These calculated values have been blurred a little, so none is exact.

What does approximate r2SCAN give for the segregation energy (from the interior of Si0.5Ge0.5) of C_Ge or C_Si at the Si0.5Ge0.5/Si(111) interface (2D concentration of 1.95×10¹⁴ atoms per cm²) (remark: the alloy is an ordered stand-in)? about -0.2 eV.
For a system consisting of monolayer SnS2 in contact with ZrC (100) (remark: the sheet didn't stay whole), the approximate r2SCAN+rVV10 unrelaxed work of separation is about 1.2 J/m².
For the 2D heterostructure SnS/BiOBr, approximate r2SCAN+rVV10 with HSE06 band edges gives the electron barrier from the lower sheet into the upper as 2.17 eV.
The table lists the approximate r2SCAN (VASP, relaxed) shift of the electron barrier for the antimony dopant replacing germanium at site 3 of atomic plane 5 (coordinated by 2 Ge and 2 Si) at the interface between Si0.5Ge0.5 and amorphous Ti0.50(Si,Ge)0.50, sample 22 as -0.9 eV.
The approximate r2SCAN prediction for the lowest energy found relative to the nearest pair (charge -1, 4.54 Å apart) of a Be–P defect pair (Be(Ga)–P(N)) in wurtzite GaN (P63mc, hexagonal) (remark: Be_Ga–P_N can rearrange into a lower defect) is about 0.4 eV.
Approximate HSE06 + spin-orbit coupling segregation energy from the bulk for the phosphorus dopant replacing germanium at site 2 of atomic plane 3 (coordinated by 3 Ge and 1 Si) at the interface between Si0.5Ge0.5 and amorphous Ni0.50(Si,Ge)0.50, sample 3: about -0.92 eV.
Entry for migration of the N(O)–v(O) pair in In2 O3 (Ia-3, cubic, bixbyite, q = +1): approximate r2SCAN migration barrier (in all three dimensions) = 1.74 eV.
The lowest energy found relative to the nearest pair (charge -2, 4.84 Å apart) for S on As's site next to a vacancy of Ga in CuAu-I ordered InGaAs2 (P-4m2, an ordered alloy), according to approximate r2SCAN, is 0.5 eV.
The entry for Mo3Te4 (01-12) on PbS (110) (remark: this method failed a lab check: work of separation) records the approximate r2SCAN+rVV10 work of separation as 0.18 J/m².
When migration of the S(N)–v(N) pair in N2 O1 Si2 (Cmc21, orthorhombic, orthorhombic, q = +2) (remark: At the highest saddle the closed shell isn't the lowest electronic state) is treated with approximate r2SCAN, the top of the highest hop in which the guest moves is about 4.05 eV.
The approximate r2SCAN (VASP, unrelaxed, k points: 2) functional places the shift of the electron barrier for B for Si in plane 5 (site 2, with 4 Si as neighbours) at a contact of amorphous Ti0.50Si0.50 on Si, sample 10 at 1.11 eV.
